# Estimates from a network trained on simulations

monoclinic Tl2ZnI4 in P21 by ML-r²SCAN+rVV10 and r²SCAN -> max. shear d coefficient 23 pC/N
tetragonal RhRuZnAl in P4mm by ML-r²SCAN -> visible light transmission (VLT) through a 10 nm film 37 %
trigonal Zn5TeSe4 in P3m1 by ML-r²SCAN+rVV10 -> average phonon frequency 148 cm-1
orthorhombic K2CuO2 in Immm by ML-r²SCAN -> Debye characteristic temperature 297 K